## amorphous Si$_{0.63}$B$_{0.37}$O$_{1.189}$N$_{0.418}$
ML-r2SCAN+rVV10 results
remark: a learned potential made the glass
formation energy relative to the pure elements: -2.26 eV/atom

## amorphous Ti82Nb10Hf8 oxide
ML-r2SCAN+rVV10 results
remark: a learned potential made the glass
formation energy relative to the pure elements: -3.29 eV/atom

## amorphous Si78La15Al7 oxynitride with 48% N
ML-r2SCAN+rVV10 results
remark: a learned potential made the glass
formation energy relative to the pure elements: -2.15 eV/atom

## amorphous Se95Ta5 oxide
ML-r2SCAN+rVV10 results
remark: a learned potential made the glass
formation energy relative to the pure elements: -1.14 eV/atom